Estimated by a model fitted to DFT

compound & method & remark & result \\
\hline
WP$_2$(111) (Cmc2$_1$)/MgB$_2$(10$\bar{1}$0) (P6/mmm) interface & surrogate r2SCAN+rVV10 & - & work of separation per unit area 3.02 J m⁻² \\
ThSe(100) (Fm$\bar{3}$m)/MnSb(10$\bar{1}$0) (P6$_3$/mmc) interface & surrogate r2SCAN+rVV10 & - & work of separation per unit area 1.45 J m⁻² \\
Ca$_2$Ge(100) (Pnma)/CaMoO$_4$(101) (I4$_1$/a) interface & surrogate r2SCAN+rVV10 & - & work of separation per unit area 1.13 J m⁻² \\
TmTl(100) (Pm$\bar{3}$m)/YF$_3$(010) (Pnma) interface & surrogate r2SCAN+rVV10 & this method failed a lab check: work of separation & work of separation per unit area 1.03 J m⁻² \\
ZrH$_2$(101) (I4/mmm)/GaSe(0001) (P$\bar{6}$m2) interface & surrogate r2SCAN+rVV10 & this method failed a lab check: work of separation & work of separation per unit area 0.38 J m⁻² \\
ZnSnF$_6$(01$\bar{1}$2) (R$\bar{3}$)/FeP$_2$(001) (Pnnm) interface & surrogate r2SCAN+rVV10 & - & work of separation per unit area 1.17 J m⁻² \\
TiGa$_3$(112) (I4/mmm)/TaGe$_2$(10$\bar{1}$1) (P6$_2$22) interface & surrogate r2SCAN+rVV10 & - & work of separation per unit area 2.35 J m⁻² \\
Ti$_2$AlN(0001) (P6$_3$/mmc)/PrCd(111) (Pm$\bar{3}$m) interface & surrogate r2SCAN+rVV10 & - & work of separation per unit area 2.72 J m⁻² \\
P212121 BaSiO3(001) on F-43m BAs(110) & surrogate r2SCAN+rVV10 & - & work of separation per unit area 0.48 J m⁻² \\
Sn(101) (I4$_1$/amd)/HoHg(111) (Pm$\bar{3}$m) interface & surrogate r2SCAN+rVV10 & - & work of separation per unit area 2.14 J m⁻² \\
ZrAl$_3$(001) (I4/mmm)/BaSnO$_3$(100) (Pm$\bar{3}$m) interface & surrogate r2SCAN+rVV10 & this method failed a lab check: work of separation & work of separation per unit area 2.97 J m⁻² \\
DyCl$_3$(010) (Cmcm)/ZnSnAs$_2$(110) (I$\bar{4}$2d) interface & surrogate r2SCAN+rVV10 & - & work of separation per unit area 0.3 J m⁻² \\
BN(0001) (P6$_3$/mmc)/MgMoN$_2$(0001) (P6$_3$/mmc) interface & surrogate r2SCAN+rVV10 & - & work of separation per unit area 0.63 J m⁻² \\
ThP(100) (Fm$\bar{3}$m)/RbCaF$_3$(100) (Pm$\bar{3}$m) interface & surrogate r2SCAN+rVV10 & this method failed a lab check: work of separation & work of separation per unit area 0.74 J m⁻² \\
Ac(110) (Fm$\bar{3}$m)/GaP(110) (F$\bar{4}$3m) interface & surrogate r2SCAN+rVV10 & this method failed a lab check: work of separation & work of separation per unit area 1.98 J m⁻² \\
Ho(0001) (P6$_3$/mmc)/GaS(0001) (P6$_3$/mmc) interface & surrogate r2SCAN+rVV10 & this method failed a lab check: work of separation & work of separation per unit area 1.92 J m⁻² \\
Fd-3m LaRu2(100) on Fm-3m TiN(100) & surrogate r2SCAN+rVV10 & - & work of separation per unit area 2.26 J m⁻² \\
Ru(0001) on MoB$_2$(01$\bar{1}$2) & surrogate r2SCAN+rVV10 & this method has passed no lab check, and failed one on pairs that react & interface separation energy 4.31 J m⁻² \\
RuAl(100) (Pm$\bar{3}$m)/CaS(100) (Fm$\bar{3}$m) interface & surrogate r2SCAN+rVV10 & this method failed a lab check: work of separation & work of separation per unit area 1.87 J m⁻² \\
TaP(103) (I4$_1$md)/ZrC(100) (Fm$\bar{3}$m) interface & surrogate r2SCAN+rVV10 & - & work of separation per unit area 1.87 J m⁻² \\
P42/mnm RuO2(101) on P-3m1 Mg3Sb2(0001) & surrogate r2SCAN+rVV10 & this method failed a lab check: work of separation & work of separation per unit area 1.71 J m⁻² \\
Rh(001) on Sr-terminated SrMoO$_3$(001) & surrogate r2SCAN+rVV10 & this method has passed no lab check, and failed one on pairs that react & interface separation energy 1.66 J m⁻² \\
P-6m2 TaN(11-20) on Fd-3m Ge(111) & surrogate r2SCAN+rVV10 & this method failed a lab check: work of separation & work of separation per unit area 2.3 J m⁻² \\
Ti(0001) (P6$_3$/mmc)/NbAs(101) (I4$_1$md) interface & surrogate r2SCAN+rVV10 & - & work of separation per unit area 4.06 J m⁻² \\